Machine-learning estimates, not calculations

{"compound": "4H-SiC", "system": "Ta_Si substitution beside O replacing a C atom", "method": "ML-HSE06", "remark": "shallow levels aren't counted", "+1/0 ionization level above the VBM [eV]": 2.25}
{"compound": "alpha-Al2O3", "space_group": "R-3c", "system": "Lu_Al-Se_O pair", "method": "surrogate HSE06", "remark": "shallow levels aren't counted", "+1/0 level, VBM-referenced [eV]": 2.16}